Machine-learning estimates, not calculations

{"formula": "Dy(10-10) (P63/mmc) on a BaMg2P2(0001) (P-3m1) substrate", "xc": "ML-r2SCAN+rVV10", "remark": "this method failed a lab check: work of separation", "work of separation per unit area [J m-2]": 1.44}